Values estimated by a neural network for materials that may not exist (not first-principles results)

Calculations on Ce(001) on Ti2N(110) (anti-rutile structure) with ML-r²SCAN+rVV10 (remark: this method failed a lab check) yield an interfacial work of adhesion (bounded above by 2γ of the metal) of 2.9 J/m2. With ML-r²SCAN+rVV10, we obtain for osmium(0001) on strontium oxide (001) (rock salt structure) (remark: this method failed a lab check) an interfacial work of adhesion (bounded above by 2γ of the metal) of 1.0 J/m2. Calculations on gold(001) on pentamolybdenum trisilicide (101) (W5Si3 structure) with ML-r²SCAN+rVV10 (remark: this method failed a lab check) yield an interfacial work of adhesion (bounded above by 2γ of the metal) of 2.9 J/m2. With ML-r²SCAN+rVV10, we obtain for scandium trialuminide (111) on dititanium nitride (101) (anti-rutile structure) (remark: this method failed a lab check) an interfacial work of adhesion (bounded above by 2γ of the metal) of 2.6 J/m2. Calculations on iridium(001) on tantalum monoboride (111) (CrB structure) with ML-r²SCAN+rVV10 (remark: this method failed a lab check) yield an interfacial work of adhesion (bounded above by 2γ of the metal) of 6 J/m2. Calculations on scandium(0001) on tantalum monoboride (101) (CrB structure) with ML-r²SCAN+rVV10 (remark: this method failed a lab check) yield an interfacial work of adhesion (bounded above by 2γ of the metal) of 3.0 J/m2. Calculations on molybdenum(110) on boron phosphide (110) (zinc blende structure) with ML-r²SCAN+rVV10 (remark: this method failed a lab check) yield an interfacial work of adhesion (bounded above by 2γ of the metal) of 3.6 J/m2. Calculations on gold(001) on Al-terminated Ti2AlC(0001) (211 MAX structure) with ML-r²SCAN+rVV10 (remark: this method failed a lab check) yield an interfacial work of adhesion (bounded above by 2γ of the metal) of 2.9 J/m2.